Approximate values from a learned model for known or invented materials (not simulated directly)

At the ML-r2SCAN meta-GGA level, Ca₂Al₂O₅ (C2A) (P3m1, trigonal) shows a formation energy per atom of -3.23 eV per atom.
At the ML-r²SCAN+rVV10 level, V₄SbIn₈ (F4̄3m, cubic) shows a formation energy per atom of -0.01 eV per atom.